Calculated results with some random noise added

approximate HSE06 predicts that a nearest-neighbor pair of the Hf vacancy and Nb replacing a Hf atom in monoclinic HfO2 (remark: Nb_Hf–v_Hf(-4) may not be converged; Nb_Hf–v_Hf can rearrange into a lower defect) has a -3/-4 level, VBM-referenced of 4.86 eV.